Machine-learning estimates for possibly hypothetical materials (not calculations).

Formula, Space group, Case, Theory, Remark, Transition level ε(+1/0) measured down from the CBM [eV]
tetragonal copper gallium aluminum selenide (Cu₂GaAlSe₄), No. 121, silicon dopant on an aluminum site (Si_Al), ML-r2SCAN with HSE06 band edges, further charges may be stable, 0.01
tetragonal mercury cadmium telluride (HgCdTe₂), No. 122, aluminum dopant on a mercury site (Al_Hg), ML-HSE06, further charges may be stable, 0.01
orthorhombic SrBiO₂Br, No. 63, selenium dopant on a bromine site (Se_Br), ML-HSE06, further charges may be stable, 3.75
orthorhombic sodium lithium oxide (Na₃LiO₂), No. 72, magnesium dopant on a sodium site (Mg_Na), ML-HSE06, further charges may be stable, 0.12
orthorhombic calcium gallium sulfide, No. 70, lithium dopant on a calcium site (Li_Ca), ML-HSE06, further charges may be stable, 3.44
hexagonal intermetallic Sr₂Ca₄Sn₃, No. 194, nitrogen dopant on a tin site (N_Sn), ML-HSE06, further charges may be stable, 0.23
orthorhombic cerium rhodium oxide (CeRhO₃), No. 62, iodine dopant on an oxygen site (I_O), ML-HSE06, further charges may be stable, 0.44
AgMg2AlS4, I-42m, Ag on Mg's site, ML-HSE06, further charges may be stable, 3.33